# Neural-network predictions for possibly hypothetical materials (not simulated directly)

ML-r2SCAN run on glassy Co71Fe14P15 (remark: a learned potential made the glass) finished: mass density = 8.14 g/cc
ML-r2SCAN+rVV10 run on 37.6ZrO2·17.6Al2O3·34.1SnO2·10.6TeO2 glass (remark: a learned potential made the glass) finished: mass density = 5.25 g/cc
ML-r2SCAN+rVV10 run on amorphous Ge29Ti6Se65 (remark: a learned potential made the glass) finished: mass density = 4.18 g/cc
ML-r2SCAN+rVV10 run on 75.7ZrO2·18.3Ta2O5·5.9HfO2 glass (remark: a learned potential made the glass) finished: mass density = 6.59 g/cc
ML-r2SCAN+rVV10 run on 76.5SiO2·11.7P2O5·11.7Y2O3 glass (remark: a learned potential made the glass) finished: mass density = 2.83 g/cc
ML-r2SCAN run on glassy Co34Fe26Ta14B26 (remark: a learned potential made the glass) finished: mass density = 9.85 g/cc
ML-r2SCAN+rVV10 run on 84ZnO·16GeO2 glass (remark: a learned potential made the glass) finished: mass density = 5.31 g/cc
ML-r2SCAN+rVV10 run on Ag24Ge47Sb8Te21 glass (remark: a learned potential made the glass) finished: mass density = 6.44 g/cc